crystal	space group	method	formation energy [eV per atom]
monoclinic Mo5Ag2Li3P5O30	Pm	ML-r2SCANh	-2.11
La2IrTa3O12	I4/mmm	ML-HSE06	-2.85
orthorhombic MgCo2Sr2C	Immm	ML-r2SCAN	0.05
monoclinic Mg4SrBa3H16	C2	ML-r2SCAN	-0.47